At the ML-r²SCAN with HSE06 band edges level, the YGe/N-terminated diamond(111) interface (remark: this method failed a lab check) shows an n-SBH of 1.20 eV. At the ML-r²SCAN with HSE06 band edges level, the RhGe/BAs(001) interface (remark: this method failed a lab check) shows an n-SBH of 1.43 eV. At the ML-r²SCAN with HSE06 band edges level, the ZrOs/AlN(10-10) interface (remark: this method failed a lab check) shows an n-SBH of 2.45 eV. According to ML-r²SCAN with HSE06 band edges, the PtSn/AlGaAs2(110) interface (remark: this method failed a lab check) has an n-SBH of 1.02 eV. According to ML-r²SCAN with HSE06 band edges, the Mo/ZnO(0001) interface (remark: this method failed a lab check) has an n-SBH of -0.36 eV. According to ML-r²SCAN with HSE06 band edges, the Ni2In3/Ga2AsSb(110) interface (remark: this method failed a lab check) has an n-SBH of 0.19 eV. According to ML-r²SCAN with HSE06 band edges, the V2B3/diamond(001) interface (remark: this method failed a lab check) has an n-SBH of 4.22 eV. According to ML-r²SCAN with HSE06 band edges, the LaC2/N-terminated diamond(001) interface (remark: this method failed a lab check) has an n-SBH of 3.30 eV.